Estimates, from a fitted model

Table. ML-estimated polycrystalline bulk modulus [GPa].
LiOs2O6: 169
BGe2O7Yb: 127
NaSn4BiW2O12: 43.7
Nb2.6Si1.4: 194
ordered Si0.5Ge0.5Te2: 22.1
YZn3Cr4O12: 208
InAg2: 78
Co(BrO3)2: 23.9
VClGe: 48.1
Rb4FeO3 (P-1, no. 2): 33.3
In0.9341Al0.0389Te: 28.4
FeNi2H6: 130
SrClBr: 34.9
Nb0.21Mo0.79: 245
SrPd2.31Ni0.69B0.32: 109
Cu2Sn: 103
HfAg2Te3: 36.7
Co2.38Sn0.62N4: 186
Fe0.01POs2.99 (I-4, no. 82): 342
Sr4Al12As2O27: 109
In0.5Ga0.5Ni: 134
FePb2: 64
SrTi(SiO3)3: 119
CdAg6Te4: 47.6